Surrogate-model predictions

{"formula": "Re(0001)–C(001) (diamond structure) interface", "xc": "surrogate r²SCAN+rVV10", "remark": "this method failed its lab check", "W_sep [J/m²]": 4.53}
{"formula": "NiB(111) [Cmcm] on top of ScNi2(110) [Fd-3m]", "xc": "surrogate r²SCAN+rVV10", "W_sep [J/m²]": 4.28}
{"formula": "TaAs(103) [I41md] on top of Th(110) [Fm-3m]", "xc": "surrogate r²SCAN+rVV10", "W_sep [J/m²]": 2.76}
{"formula": "Na(110) on Cu2O(111) (cuprite structure)", "xc": "surrogate r²SCAN+rVV10", "remark": "this method failed a lab check: a work of adhesion's change between two substrates", "W_sep [J/m²]": 1.25}
{"formula": "I-42d ZnSiAs2(110) on Pm-3m Na3OCl(110)", "xc": "surrogate r²SCAN+rVV10", "W_sep [J/m²]": 0.65}
{"formula": "Fd-3m NdPt2(110) on P63mc ZnO(11-20)", "xc": "surrogate r²SCAN+rVV10", "remark": "this method failed a lab check: work of separation", "W_sep [J/m²]": 2.28}
{"formula": "Pnma ThSe2(100) on P63mc BeO(11-20)", "xc": "surrogate r²SCAN+rVV10", "W_sep [J/m²]": 0.3}
{"formula": "HfIr3(100) [Pm-3m] on top of Cr5B3(101) [I4/mcm]", "xc": "surrogate r²SCAN+rVV10", "W_sep [J/m²]": 6.21}
{"formula": "Pm-3n V3Si(111) on P63/mmc WSe2(0001)", "xc": "surrogate r²SCAN+rVV10", "remark": "this method failed a lab check: work of separation", "W_sep [J/m²]": 1.28}
{"formula": "TmTl(110) [Pm-3m] on top of Fe(100) [Im-3m]", "xc": "surrogate r²SCAN+rVV10", "W_sep [J/m²]": 2.85}
{"formula": "CdCl2(0001) [R-3m] on top of Ca3PN(110) [Pm-3m]", "xc": "surrogate r²SCAN+rVV10", "W_sep [J/m²]": 0.51}
{"formula": "Li3TaO4(001) [C2/c] on top of Sr3As4(110) [Fdd2]", "xc": "surrogate r²SCAN+rVV10", "W_sep [J/m²]": 0.74}
{"formula": "Pb(001) on ZrO2-ended BaZrO3(001) (cubic perovskite structure)", "xc": "surrogate r²SCAN+rVV10", "remark": "this method failed a lab check: a work of adhesion's change between two substrates", "W_sep [J/m²]": 0.53}
{"formula": "ScPt3(100) [Pm-3m] on top of GdInO3(10-10) [P63cm]", "xc": "surrogate r²SCAN+rVV10", "remark": "this method failed a lab check: work of separation", "W_sep [J/m²]": 2.27}
{"formula": "ZrGe(001) [Pnma] on top of ScAlO3(100) [Pnma]", "xc": "surrogate r²SCAN+rVV10", "remark": "this method failed a lab check: work of separation", "W_sep [J/m²]": 1.38}
{"formula": "CuZn(110)–Ta2O5(110) (B-type pentoxide type) interface", "xc": "surrogate r²SCAN+rVV10", "remark": "this method failed a lab check: a work of adhesion's change between two substrates", "W_sep [J/m²]": 0.93}
{"formula": "TiC(100) [Fm-3m] on top of Cu3NbS4(110) [P-43m]", "xc": "surrogate r²SCAN+rVV10", "remark": "this method failed a lab check: work of separation", "W_sep [J/m²]": 0.9}
{"formula": "F-43m ZnTe(110) on R-3m RbSmO2(0001)", "xc": "surrogate r²SCAN+rVV10", "W_sep [J/m²]": 0.23}
{"formula": "Pmmn Cu3Sn(100) on P-3m1 HfSe2(0001)", "xc": "surrogate r²SCAN+rVV10", "remark": "this method failed a lab check: work of separation", "W_sep [J/m²]": 0.47}
{"formula": "AlInP2(001) [P-4m2] [zincblende (100)] on top of OsAl2(110) [I4/mmm]", "xc": "surrogate r²SCAN+rVV10", "W_sep [J/m²]": 1.65}
{"formula": "LaPt2(110) [Fd-3m] on top of PdGa(110) [P213]", "xc": "surrogate r²SCAN+rVV10", "W_sep [J/m²]": 2.93}
{"formula": "Co2AlSi2(11-20) [P-3m1] on top of Nb3Sn(110) [Pm-3n]", "xc": "surrogate r²SCAN+rVV10", "W_sep [J/m²]": 4.03}
{"formula": "NiAs(10-10) [P63/mmc] on top of AlB2(0001) [P6/mmm]", "xc": "surrogate r²SCAN+rVV10", "W_sep [J/m²]": 1.82}
{"formula": "Fd-3m LuRh2(110) on P6/mmm MgB2(10-11)", "xc": "surrogate r²SCAN+rVV10", "W_sep [J/m²]": 3.43}
{"formula": "Mg(10-11) [P63/mmc] on top of YCuS2(100) [Pnma]", "xc": "surrogate r²SCAN+rVV10", "remark": "this method failed a lab check: work of separation", "W_sep [J/m²]": 0.78}
{"formula": "Fm-3m Pd(111) on Imm2 Cu2SnTe3(121)", "xc": "surrogate r²SCAN+rVV10", "W_sep [J/m²]": 2.37}
{"formula": "Ti2AlN(0001) [P63/mmc] on top of FeSn(0001) [P6/mmm]", "xc": "surrogate r²SCAN+rVV10", "W_sep [J/m²]": 4.48}
{"formula": "Ti4O5(101) [I4/m] on top of Ta(100) [Im-3m]", "xc": "surrogate r²SCAN+rVV10", "W_sep [J/m²]": 3.65}
{"formula": "P4/nmm LaOF(100) on P213 ZrOS(110)", "xc": "surrogate r²SCAN+rVV10", "W_sep [J/m²]": 2}
{"formula": "ScAl3(100) [Pm-3m] on top of Hg3S2Cl2(100) [I213]", "xc": "surrogate r²SCAN+rVV10", "remark": "this method failed a lab check: work of separation", "W_sep [J/m²]": 2.05}
{"formula": "P4/mcc NbTe4(100) on Cmc21 Ag2GeS3(110)", "xc": "surrogate r²SCAN+rVV10", "remark": "this method failed a lab check: work of separation", "W_sep [J/m²]": 0.45}
{"formula": "I4/mcm Co2B(110) on R-3m Y2C(10-14)", "xc": "surrogate r²SCAN+rVV10", "W_sep [J/m²]": 3.83}